- Mg4Ag11Be in Pm-3m: ML-r2SCAN meta-GGA compression modulus 88 GPa